Estimates, from a fitted model

ML-estimated total thermal conductivity [W/mK]:
MgSiN1.9Br0.1Yb0.02O0.03 | 12.2
LiBrO3 [P6_3] | 1.47
Cs2CdSe2 | 0.63
LiAlS2 | 10.4
Al2MnTe4 | 2.59
LaNbSb | 4.30
Ba4La3Er3As2S10 | 0.95
AlTe4GeBi | 0.64
ZrCrSb | 4.91
C2O3 | 4.47
Cs2Zn3O4 | 1.79
K6Zn18CrIO22 | 2.48
Be0.07Zn0.93Se | 6.4
GdLiSe2 | 1.81
Ta3.816Nb0.954S4 | 2.88
HfCrAs [F-43m] | 4.30
Cs7Fe2Br11 | 0.58
Na2LaHo3Bi2S10 | 0.79
Ba4GdBi2B3O13 | 1.08
Tb2Pd14B5 | 32.2
BaGeAs2 | 2.42
CrSiSe3 | 1.96
Mn2Nb4C2S15 | 2.57
Lu3Ga5O12 | 7.4
RbAgS | 0.81
Zr3Pd3Sb4 | 2.97
NaNdSe2 | 2.41
Mg0.26Cd2.74P2 | 1.98
AgCl0.05Br0.95 | 0.70
TlInTe1.9Se0.1 | 0.397
Rb2NaSbF6 | 0.83
RbGeTaTe5 | 0.60